Estimates, from a fitted model

compound | ML-estimated energy gap [eV]
BaZn<sub>0.4</sub>Cu<sub>0.6</sub>TeF = 2.01
NaEu(TeO<sub>3</sub>)<sub>2</sub> = 2.57
BeSiAg2S4 = 3.54
GeP<sub>2</sub> = 1.47
NaIn(GeSe<sub>3</sub>)<sub>2</sub> = 2.23
PrYO3 = 5.32
TlBiGeS<sub>4</sub> = 1.67
FeV(TeO4)2 = 2.09
ClF<sub>5</sub> = 5.02
ZnSe<sub>0.98</sub>Te<sub>0.02</sub> = 2.60
Rb<sub>2</sub>NiH<sub>6</sub>C<sub>4</sub>N<sub>4</sub>O<sub>3</sub> = 3.59
Ba<sub>2</sub>Sc<sub>6</sub>Ga<sub>3</sub>ClO<sub>15</sub> = 5.00
Sr<sub>4</sub>Zr<sub>3</sub>O<sub>10</sub> = 5.25
K<sub>0.25</sub>Rb<sub>0.75</sub>AuI<sub>4</sub>O<sub>12</sub> = 2.62
Ba0.27Sr0.03Cd0.3MoPb0.4O4 = 3.23
Ca2TiPtO6 = 1.93
Si<sub>6</sub>H<sub>4</sub>BF = 2.46
KGdZnS3 = 3.56
N₂H₈RuF₆ = 3.05
Co<sub>0.57</sub>Zn<sub>0.43</sub>Fe<sub>2</sub>O<sub>4</sub> = 1.72
AgZn2AlTe4 = 1.99
Au<sub>12</sub>C<sub>22</sub>Se<sub>1.95</sub>S<sub>0.05</sub> = 1.61
Cs2AgBi0.86Sb0.14Br6 = 2.14
KZnBCuBr<sub>2</sub>O<sub>3</sub> = 3.47